Formula; Space group; Case; Functional; Remark; Result
Rb3YF6; Fm-3m; interstitial O, in the growth that favours it most; ML-r2SCAN with HSE06 band edges; further charges may be stable; formation energy with Fermi level in mid gap 2.20 eV
(SiO₂)₀.₇₇(TiO₂)₀.₁₆(Bi₂O₃)₀.₀₇ glass; -; -; ML-r2SCAN+rVV10; a learned potential made the glass; density 3.16 g/cm³
calcium metal (Ca); P6₃/mmc, No. 194; dilute Y dopant; ML-r2SCAN meta-GGA; -; heat of solution from its element 0.56 eV
junction between Si₁₋ₓGeₓ (x = 0.875) and Si₁₋ₓGeₓ (x = 0.59375) on GaAs(001); -; -; ML-HSE06+SOC; this method failed a lab check; electron barrier from the first layer into the second -0.21 eV